Estimates, from a fitted model

Columns: ML-estimated stiffness coefficient C11 [GPa]; ML-estimated maximum zone-centre phonon frequency [cm⁻¹]; ML-estimated bulk modulus [GPa]; ML-estimated thermal conductivity λ [W m⁻¹ K⁻¹]
F2 is 6.3 1100 4.01 2.33
FeNiY is 134 240 100 10.2
Sr3InSe4Cl is 67 260 40.9 0.80
Cr5Co3 is 326 330 207 11.6
Re0.7Mo0.3O3 is 310 970 115 32.6
NbSeV is 209 300 122 7.1
Si0.75Sn0.25O2 is 170 1100 98 7.0
AlMgYb is 88 270 49.0 20.0
CrCu (space group Pm-3m) is 187 260 133 54
Rb0.92Cs0.08TbSe2 is 72 180 38.5 1.82
Cd2Eu2O13Ru2Ti2 is 276 740 177 2.72
NaH0.4F0.6 is 70 730 35.7 5.5
PtZn2 is 186 210 127 72
Zn2Si is 135 260 77 8.5
As2Ru2Te is 228 310 122 4.99
Mo0.01Fe0.99 is 224 310 159 68
NbTiPd is 233 280 167 21.7
Mg0.38Cd0.62O is 234 470 145 6.2
InLi3Se3 is 43.7 370 30.7 2.22
LaO is 272 300 129 42.8
Al2B2CY is 342 990 151 31.2
YCr2B2C is 384 880 176 11.0
C2Pt is 424 1300 183 51
CdIn15Na3S25 is 86 350 63 1.93